# Values estimated by a neural network (not first-principles results)

Compound, Space group, Method, Longitudinal sound velocity v_L [km/s]
Zr4Sc6Ti3Al18In3, No. 160, ML-r2SCAN meta-GGA, 6.80